Estimated by a model fitted to DFT

Crystal; Space group; Case; Functional; Binding energy for In_Hf(-1) + Fe_i(+1) → In_Hf–Fe_i(0) [eV]
monoclinic HfO2; P21/c; nearest-neighbor pair of interstitial iron and indium replacing a hafnium atom; surrogate HSE06; 0.49